Estimates for ideal, clean interfaces

compound & functional & remark & work of separation [J/m²] \\
\hline
P42/mnm CrO2(110) on P63/mmc Zr(10-11) & ML-r2SCAN+rVV10 & - & 5.27 \\
Ti$_{3}$InN(110) grown on HfGe$_{2}$(021) & ML-r2SCAN+rVV10 & - & 3.69 \\
LiI(110) grown on K$_{2}$SnCl$_{6}$(110) & ML-r2SCAN+rVV10 & - & 0.19 \\
cubic La(111) grown on MgMoN$_{2}$(0001) & ML-r2SCAN+rVV10 & this method failed a lab check: work of separation & 2.28 \\
YGe(001) grown on Pt$_{5}$Se$_{4}$(001) & ML-r2SCAN+rVV10 & - & 1.82 \\
AlInN$_{2}$(010) [wurtzite (10-10)] grown on Si$_{2}$N$_{2}$O(100) & ML-r2SCAN+rVV10 & - & 2.61 \\
Pr(0001) grown on TaSb$_{2}$(10$\bar{1}$) & ML-r2SCAN+rVV10 & - & 2.08 \\
Nb$_{2}$GaC(0001) grown on Pd$_{4}$S(001) & ML-r2SCAN+rVV10 & - & 4.78 \\
Th(100) grown on ZnO(10$\bar{1}$0) & ML-r2SCAN+rVV10 & this method failed a lab check: work of separation & 2.23 \\
Sr(111) on Nb-ended Nb2AlC(0001) (211 MAX structure) & ML-r2SCAN+rVV10 & this method has passed no lab check, and failed one on pairs that react & 2.08 \\
P4/nmm CuMnAs(100) on P-4m2 AlInAs2(100) [zincblende (110)] & ML-r2SCAN+rVV10 & this method failed a lab check: work of separation & 1.2 \\
ScNi$_{2}$(110) grown on LaRh(010) & ML-r2SCAN+rVV10 & - & 2.63 \\
tetragonal YSi$_{2}$(103) grown on La$_{2}$O$_{2}$Te(103) & ML-r2SCAN+rVV10 & this method failed a lab check: work of separation & 1.1 \\
ThOS(001) grown on CaZrO$_{3}$(010) & ML-r2SCAN+rVV10 & - & 0.98 \\
Cr$_{3}$Si(111) grown on TmIn$_{3}$(111) & ML-r2SCAN+rVV10 & - & 3.22 \\
TiW(100) [bcc (100)] grown on TbAs(100) & ML-r2SCAN+rVV10 & - & 2.46 \\